Machine-learning estimates for real and hypothetical materials (not simulated directly).

Calculations on RbLi6VO6 [R-3m] with ML-r2SCAN shifted to the HSE06 gap yield a 589 nm refractive index of 2.0. Calculations on B₃Li₃O₉Tb₂ [P2₁/c] with ML-r2SCAN shifted to the HSE06 gap yield a 589 nm refractive index of 1.7. With ML-r2SCAN shifted to the HSE06 gap, we obtain for SrLaNH2 [Cmcm] a 589 nm refractive index of 2.7. Calculations on Na6Si2Ge11B9As4 [C2/m] with ML-r2SCAN+rVV10 shifted to the HSE06 gap yield a 589 nm refractive index of 3.6. Calculations on Ca₂K₃O₆Rh [Cc] with ML-r2SCAN shifted to the HSE06 gap yield a 589 nm refractive index of 2.2. Calculations on I₆K₅Li [C2/m] with ML-r2SCAN shifted to the HSE06 gap yield a 589 nm refractive index of 1.8. Calculations on Ba₄O₁₇Se₄Tl₄W [P1̄] with ML-r2SCAN+rVV10 shifted to the HSE06 gap yield a 589 nm refractive index of 2.1. With ML-r2SCAN shifted to the HSE06 gap, we obtain for AgO₄RbS [P31c] a 589 nm refractive index of 1.6. With ML-r2SCAN shifted to the HSE06 gap, we obtain for F₂KRb [P2₁/m] a 589 nm refractive index of 1.4. With ML-r2SCAN+rVV10 shifted to the HSE06 gap, we obtain for ClSb₅Sr₈ [I4̄] a 589 nm refractive index of 3.8. With ML-r2SCAN+rVV10 shifted to the HSE06 gap, we obtain for Br₂Cl₂GaNa [P2₁/c] a 589 nm refractive index of 1.7. Calculations on LaBr3 [P63/m] with ML-r2SCAN+rVV10 shifted to the HSE06 gap yield a 589 nm refractive index of 2.1.